Estimated by a model fitted to DFT

Within ML-predicted HSE06, a complex of C in place of one N atom and a Mn atom at an interstitial site in h-BN (P63/mmc) (remark: shallow levels aren't counted) is found to have a +2/+1 thermodynamic level (from VBM) of 0.53 eV.
Within ML-estimated HSE06, the interstitial Se atom carrying total charge +2 in HfO2 (monoclinic) is found to have a migration enthalpy of 2.78 eV.
A complex of a Mo_In substitution and a sodium atom occupying an indium site in bixbyite In2O3 was studied in ML-HSE06, where its binding energy with the Fermi level at the host's own trapped hole's level equals 0.76 eV.
Within surrogate HSE06, the Ba_Al-F_O complex in corundum (Al2O3) (remark: shallow levels aren't counted) is found to have a thermodynamic charge transition level (+1/0) from the valence band of 1.18 eV.
Within estimated r2SCAN, interstitial Br [-1] in LiTaO3 (R3c) (rhombohedral) is found to have a rate-limiting migration barrier of 1.11 eV.
Within estimated HSE06, the nearest-neighbour configuration of a single Al atom replacing Zn and P on the O sublattice in wurtzite ZnO is found to have a complex binding energy with E_F at the conduction band's bottom of 0.59 eV.
Within surrogate HSE06, the Se_As-V_As pair in cubic GaAs (remark: shallow levels aren't counted) is found to have an energy of the +2/0 transition above the valence band top of 0.48 eV.
Within ML-estimated HSE06, a nearest-neighbor pair of substitutional In on the Ce sublattice and Ga in place of one O atom in fluorite CeO2 (remark: shallow levels aren't counted) is found to have a transition level below conduction band (0/-1) of 0.95 eV.
Mg on Al's site next to Mo on Al's site in wurtzite AlN (P63mc) was studied in ML-predicted HSE06 (remark: shallow levels aren't counted), where its transition level above valence band (-1/-2) equals 5.2 eV.
An interstitial vanadium atom paired with Se incorporated on the N sublattice in wurtzite GaN (P6$_3$mc) was studied in ML-HSE (remark: shallow levels aren't counted), where its triple donor level (2+/3+) above E$_v$ equals 1.53 eV.
Within ML-predicted HSE06, a complex of interstitial copper and an extra, interstitial hydrogen atom in α-quartz SiO2 (remark: shallow levels aren't counted) is found to have a ε(+2/0) above the valence band maximum of 3.42 eV.
Within estimated r2SCAN, interstitial C diffusion in Cu2O (Pn-3m) (cuprite, charge -2) is found to have a migration energy of 1.23 eV.
Within estimated HSE06, the B_Mg-Zn_Mg pair in rock-salt MgO is found to have a fixed-charge binding energy (q = +2) of 0.35 eV.
Within ML-estimated HSE06, the nearest-neighbour configuration of one Mn atom in place of a host Mo atom and the B-on-Mo substitution in bulk 2H-MoS2 is found to have a binding energy (attraction positive) for B_Mo(-1) + Mn_Mo(0) → B_Mo–Mn_Mo(-1) of 0.6 eV.
The C_Se substitutional defect directly beside Zr on the W sublattice in 2H-WSe2 was studied in ML-estimated HSE06, where its binding energy (attraction positive) for C_Se(0) + Zr_W(-1) → C_Se–Zr_W(-1) equals 0.42 eV.
Within surrogate HSE06, the nearest-neighbour pair of As occupying one Sb site and substitutional As on the Ga site in zinc-blende GaSb is found to have a binding energy (positive if they attract) (Fermi level at mid-gap) of 0.31 eV.